Rough figures, taken from calculations and perturbed at random

In2O3 (space group Ia-3), Cu migration by the interstitial mechanism, bixbyite, charge +1 / approximate HSE06 hybrid DFT / 3D migration barrier 0.23 eV
α-quartz GeO2, diffusion of interstitial Ru, q=+1, unpaired electrons: 3 / approximate HSE06 hybrid DFT / E_mig along [0 0 1] 0.41 eV
diamond-cubic C, V(C)-mediated In(C) diffusion, q=+1 / approximate r2SCAN meta-GGA (remark: At the highest saddle the closed shell isn't the lowest electronic state) / 3D migration barrier 10.92 eV
fluorite-type CaF2, diffusion of interstitial Au, q=-1 / approximate r2SCAN meta-GGA (remark: In r2SCAN a form with the displaced host atom further from the guest, or the host further rearranged, lies up to 0.6 eV below the lowest compact form; The lowest form's or the saddle's largest moves, in the smaller cell and then in HSE06, add up to over 0.8 Å, so HSE06's value is less sure) / 2D migration barrier in the (1 1 1) plane 0.29 eV
SiC (space group F-43m), Te migration by the vacancy mechanism, 3C, on Si's site, paired with a vacancy of Si, charge +1, unpaired electrons: 1 / approximate r2SCAN meta-GGA / 3D migration barrier 5.7 eV
cuprite Cu2O, diffusion of interstitial H, q=-1 / approximate r2SCAN meta-GGA (remark: The lowest form's or the saddle's largest moves, in the smaller cell and then in HSE06, add up to over 0.8 Å, so HSE06's value is less sure) / 3D migration barrier 0.05 eV
HfO2 (space group Pca21), Br migration by the interstitial mechanism, polar orthorhombic, charge +1 / approximate HSE06 hybrid DFT / E_mig along [1 0 0] 1.31 eV
Ag (space group Fm-3m), He migration by the interstitial mechanism, fcc / approximate r2SCAN meta-GGA / 3D migration barrier 0.73 eV
ordered crystalline InGaZnO4, diffusion of interstitial Na, q=+1 / approximate r2SCAN meta-GGA / E_mig along [0 1 0] 1.19 eV
ZnTe (space group F-43m), Ni migration by the interstitial mechanism, zinc-blende, charge 0 / approximate r2SCAN meta-GGA / 3D migration barrier 0.83 eV
GaP (space group F-43m), O migration by the interstitial mechanism, zinc-blende, charge 0 / approximate r2SCAN meta-GGA / 3D migration barrier 2.49 eV
rhombohedral LiTaO3, V(O)-mediated Cl(O) diffusion, q=+3 / approximate r2SCAN meta-GGA (remark: The guest and the vacancy have formal charges of one sign, so they may repel, and be kept together only by the definition) / 2D migration barrier in the (0 0 1) plane 1.55 eV
garnet Y3Al5O12, diffusion of interstitial N, q=-1 / approximate r2SCAN meta-GGA / E_mig along [1 1 -1] 1.42 eV